Machine-learning estimates, not calculations

We ran ML-HSE06 on cobalt at an interstitial site complexed with a substitutional scandium impurity at the zirconium site in monoclinic zirconium(IV) oxide (P2₁/c, No. 14) (remark: shallow levels aren't counted) and found that its trap level E_t − E_v (3+/2+) is 0.06 eV. We ran surrogate HSE06 on a substitutional bromine impurity at the oxygen site complexed with a substitutional arsenic impurity at the oxygen site in baddeleyite-type hafnium(IV) oxide (remark: shallow levels aren't counted) and found that its trap level E_t − E_v (6+/4+) is 1.44 eV.